Estimates for ideal, clean interfaces

[ML-r2SCAN+rVV10] AlInP2(112) [P-4m2] [zincblende (110)] on top of Ca3WO6(10-1) [P21/c]: W_sep = 1.51 J/m^2
[ML-r2SCAN+rVV10] Pt3Ge(211) [I4/mcm] on top of Zn(10-10) [P63/mmc]: W_sep = 2.68 J/m^2
[ML-r2SCAN+rVV10] V2MoO8(010) [Cmm2] on top of Ag3AsSe3(11-20) [R3c]: W_sep = 0.59 J/m^2
[ML-r2SCAN+rVV10] Immm Ti3B4(001) on P41212 TeO2(101) (remark: this method failed a lab check: work of separation): W_sep = 3.38 J/m^2
[ML-r2SCAN+rVV10] P-6m2 NbN(10-10) on Fm-3m LaBi(100): W_sep = 1.42 J/m^2
[ML-r2SCAN+rVV10] Ag(111) [Fm-3m] on top of Sr(0001) [P63/mmc]: W_sep = 1.69 J/m^2
[ML-r2SCAN+rVV10] Ba4Sb2O(101) [I4/mmm] on top of CuInS2(103) [I-42d]: W_sep = 1.51 J/m^2
[ML-r2SCAN+rVV10] Ni3Sn4(001) [C2/m] on top of WB(112) [I41/amd]: W_sep = 2.73 J/m^2
[ML-r2SCAN+rVV10] VRh3(110) [Pm-3m] on top of LaSF(001) [P4/nmm] (remark: this method failed a lab check: work of separation): W_sep = 1.97 J/m^2
[ML-r2SCAN+rVV10] Ag2F(01-11) [P-3m1] on top of CuI(100) [F-43m] (remark: this method failed a lab check: work of separation): W_sep = 0.56 J/m^2
[ML-r2SCAN+rVV10] Bi2O2Se(101) [I4/mmm] on top of Zn2SnO4(001) [Imma] [spinel (100)]: W_sep = 1.09 J/m^2
[ML-r2SCAN+rVV10] TaAs(101) [I41md] on top of Na(110) [Im-3m]: W_sep = 1.58 J/m^2